Rough figures, taken from calculations and perturbed at random

monoclinic hafnia in P2_1/c, No. 14, interstitial Pd (Pd_i) diffusion, neutral charge state / approximate hybrid DFT (HSE06) / (1 0 0) in-plane migration barrier: 2.24 eV